# Machine-learning estimates for known or invented materials (not simulated directly)

ML-HSE06 predicts that a fluorine-on-selenium substitution (F_Se) in Cd2ZnSe3 (Imm2) (remark: further charges may be stable) has a (+/0) level relative to the valence band maximum of 1.68 eV.
ML-HSE06 gives a vacant selenium site (Va_Se) in RbDySe2 (R-3m) (remark: further charges may be stable; 4f levels left out) a (+/0) level relative to the valence band maximum of 2.50 eV.
ML-HSE06 gives a vanadium-on-copper substitution in Cu2CdGeSe2S2 (C2) (remark: further charges may be stable) a (+/0) level relative to the valence band maximum of 1.20 eV.
ML-HSE06 gives Ho on Ag's site in AgCuCdGeSe4 (I-4) (remark: further charges may be stable; 4f levels left out) a (+/0) level relative to the valence band maximum of 0.76 eV.
ML-HSE06 gives a vanadium-on-magnesium substitution in magnesium cyanamide (R-3m) (remark: further charges may be stable) a (+/0) level relative to the valence band maximum of 1.85 eV.
ML-r2SCAN with HSE06 band edges predicts that N on Se's site in PtSSe (Pca21) (remark: further charges may be stable) has a (+/0) level relative to the valence band maximum of 0.09 eV.
ML-r2SCAN with HSE06 band edges gives an indium self-interstitial (In_i) in Ca2In2O5 (Ima2) (remark: further charges may be stable) a (+/0) level relative to the valence band maximum of 2.53 eV.
ML-HSE06 predicts that interstitial H in CaBi2Ta2O9 (Cmc21) (remark: further charges may be stable) has a (+/0) level relative to the valence band maximum of 3.91 eV.
ML-r2SCAN+rVV10 with HSE06 band edges predicts that a phosphorus-on-silicon substitution (P_Si) in Si4Ni4Se3S9 (R3m) (remark: further charges may be stable) has a (+/0) level relative to the valence band maximum of 1.16 eV.
ML-DD-RSH-CAM gives a vacant oxygen site (Va_O) in ScAlWO6 (P-31c) (remark: further charges may be stable) a (+/0) level relative to the valence band maximum of 4.81 eV.
ML-DD-RSH-CAM gives a vacant oxygen site (Va_O) in Hg2NpO4 (P2_1/c) (remark: further charges may be stable) a (+/0) level relative to the valence band maximum of 2.16 eV.
ML-r2SCAN with HSE06 band edges gives Sn on Bi's site in Zr2Pt2GaBi (I-42d) (remark: further charges may be stable) a (+/0) level relative to the valence band maximum of 0.08 eV.
ML-DD-RSH-CAM predicts that a rhodium self-interstitial (Rh_i) in HgRh2Se4 (Fd-3m) (remark: further charges may be stable) has a (+/0) level relative to the valence band maximum of 0.78 eV.
ML-r2SCAN with HSE06 band edges gives a vacant oxygen site (Va_O) in iron vanadate (Cmcm) (remark: further charges may be stable) a (+/0) level relative to the valence band maximum of 2.95 eV.
ML-HSE06 predicts that a phosphorus self-interstitial (P_i) in Ba2In5P5 (Pnma) (remark: further charges may be stable) has a (+/0) level relative to the valence band maximum of 0.26 eV.
ML-r2SCAN+rVV10 with HSE06 band edges predicts that hydrogen at an interstitial site (H_i) in MgInAlS4 (I-4) (remark: further charges may be stable) has a (+/0) level relative to the valence band maximum of 2.62 eV.